Formula	Symmetry	Functional	Remark	ω$_{max}$(Γ) [cm^-1]
PrRuP2	P21/m	ML-r2SCAN	without LO-TO splitting	406
Mg3CuSb2O9	Imm2	ML-r²SCAN+U	without LO-TO splitting	746
C$_7$H$_6$N$_2$O$_2$S	Pmma	ML-r²SCAN+rVV10	without LO-TO splitting	3395
Cs$_3$KHf$_2$O$_6$	Ama2	ML-r2SCAN	without LO-TO splitting	746